compound, space group, case, theory, result
AlSbO4, C2/m, (001) surface, ML-DFT (r2SCAN), r²SCAN adsorption energy of S 0.94 eV
(1-20) Gd2Mn3S12Sb4 surface, "P-1, no. 2", -, an ML model of the study of adsorption in HSE06+D4 (starting from r2SCAN+rVV10's structures), HSE06-D4 adsorption energy of CO -0.52 eV
(100) B15Pr3Si2 surface, "Pmma, no. 51", -, an ML model of the study of adsorption in HSE06 (starting from r2SCAN's structures), H adsorption energy (HSE06) -1.12 eV
(110) CrInRu2 surface, "Fm-3m, no. 225", -, ML-DFT (r2SCAN), r²SCAN adsorption energy of O -0.96 eV
CaIn2, P63/mmc, (10-12) surface, ML-RPBE, adsorption energy of OOH calculated with the RPBE functional 1.94 eV
(11-20) Ga5Ni surface, "P-62m, no. 189", -, ML-RPBE, energy of hydrogen adsorption with the revised Perdew–Burke–Ernzerhof (RPBE) functional 0.20 eV
LaFe3Cu2, P6/mmm, (11-20) surface, an ML model of the study of adsorption in HSE06 (starting from r2SCAN's structures), O adsorption energy (HSE06) -1.95 eV
(100) IrZr surface, "P21/m, no. 11", -, ML-DFT (r2SCAN), r²SCAN adsorption energy of F -2.23 eV
(001) NaSiZr surface, "P4/nmm, no. 129", -, ML-RPBE, adsorption energy of OH calculated with the RPBE functional -0.85 eV
(101) Ac3K5Se16Sr6Ta2 surface, "P2/m, no. 10", -, ML-DFT (r2SCAN), r2SCAN-calculated adsorption energy E_ads for CO -1.29 eV
Ni3Al4O9, Cm, (010) surface, an ML model of the study of adsorption in HSE06 (starting from r2SCAN+rVV10's structures), adsorption energy E_ads of CO calculated with the HSE06 hybrid functional -1.04 eV
(30-1) Dy3S6Tb2 surface, "C2/m, no. 12", -, ML-DFT (r2SCAN), r²SCAN adsorption energy of O -1.05 eV
(0001) NiZr5 surface, "P-62m, no. 189", -, ML-DFT (r2SCAN), r²SCAN adsorption energy of H -1.27 eV
(116) AsGa2Mg3Pt6 surface, "I4/mmm, no. 139", -, ML-DFT (r2SCAN), r²SCAN adsorption energy of O 0.23 eV
TaBrO4, P21/c, (20-1) surface, ML-DFT (r2SCAN), r²SCAN adsorption energy of H -0.14 eV
(10-12) CaSiTi surface, "P63/mmc, no. 194", -, ML-DFT (r2SCAN), r²SCAN adsorption energy of Cl -3.16 eV
(10-1) Al8Mn3 surface, "C2/c, no. 15", -, ML-RPBE, energy of hydrogen adsorption with the revised Perdew–Burke–Ernzerhof (RPBE) functional -0.29 eV
(11-20) AsBi surface, "R-3m, no. 166", -, ML-RPBE, energy of hydrogen adsorption with the revised Perdew–Burke–Ernzerhof (RPBE) functional 0.42 eV
(011) Bi2MoO5 surface, "Pc, no. 7", -, an ML model of the study of adsorption in HSE06+D4 (starting from r2SCAN+rVV10's structures), HSE06-D4 adsorption energy of CO -0.72 eV
(0001) Co3Cu surface, "P63/mmc, no. 194", -, an ML model of the study of adsorption in HSE06+D4 (starting from r2SCAN's structures), O adsorption energy (HSE06+D4) -0.05 eV
(201) As2Pd6Se surface, "C2/m, no. 12", -, an ML model of the study of adsorption in HSE06+D4 (starting from r2SCAN's structures), O adsorption energy (HSE06+D4) 1.78 eV
(130) Al3C3Cr2Nb surface, "Cmcm, no. 63", -, an ML model of the study of adsorption in HSE06+D4 (starting from r2SCAN's structures), HSE06-D4 adsorption energy of OH -1.56 eV
Pu2Zn2La, P4/mbm, (201) surface, ML-RPBE, energy of chlorine adsorption with the revised Perdew–Burke–Ernzerhof (RPBE) functional -2.39 eV
(100) Co2Mn3Si5 surface, "P212121, no. 19", -, an ML model of the study of adsorption in HSE06 (starting from r2SCAN's structures), H adsorption energy (HSE06) -0.39 eV